# A fitted model's guesses for known or invented materials (not calculations)

With ML-r2SCAN, we obtain for the MgRhBi(111) surface (#131) an E_surf of 0.88 J/m2.

Calculations on substitutional beryllium on the aluminum site in Al2SiO5 (#58) with ML-DD-RSH-CAM (remark: further charges may be stable) yield a (0/-1) thermodynamic transition level above the valence band edge of 3.37 eV.

With ML-r2SCAN+rVV10 on a learned potential's paths, we obtain for interstitial arsenic (As_{i}) diffusion in RbCaAs (#186) (path: the easiest) a migration barrier of 0.66 eV.

With ML-r2SCAN+D4, we obtain for the calcium pyroborate(101) surface (#14) an ionization energy of 5.75 eV.

With ML-r2SCAN+rVV10, we obtain for a-Si0.099C0.901:H (19 at.% H, 2.128 g/cm3) (remark: a learned potential made the glass) an energy of formation ΔE_f of 0.37 eV per atom.

With ML-HSE06, we obtain for substitutional arsenic on the sulfur site in AgScP2S6 (#163) (remark: further charges may be stable) a (+1/0) thermodynamic transition level above the valence band edge of 0.55 eV.

Calculations on dichlorodifluoromethane (#43) with ML-r2SCAN yield a high-frequency relative permittivity of 2.17.

With ML-r2SCAN with HSE06 band edges, we obtain for substitutional iron on the aluminum site in alpha-pentalithium aluminate (growth conditions most conducive to defect formation) (remark: further charges may be stable) a formation energy (E_F = E_g/2) of 0.16 eV.

With ML-HSE06, we obtain for Pu(OH)2Br (#11) an estimated bandgap energy of 3.43 eV.

Calculations on amorphous Sn53In38Se9 oxide with ML-r2SCAN (remark: a learned potential made the glass) yield a static relative permittivity of 14.9.

With ML-r2SCAN, we obtain for Y2Al3ZnIr2Pd2 (I4) a plasma frequency of 4.07 eV.

Calculations on Tl2PbBiGa3S8 (#12) with ML-r2SCAN yield a B_0 of 29.8 GPa.